Within ML-r2SCAN+rVV10, ordered Sn₀.₂₅Ge₀.₇₅Te in Pmn2₁, no. 31 is found to have a predicted band gap of 0.54 eV.

Within ML-r2SCAN+rVV10, In11AlO18 in P3 is found to have an E_f of -1.99 eV/atom.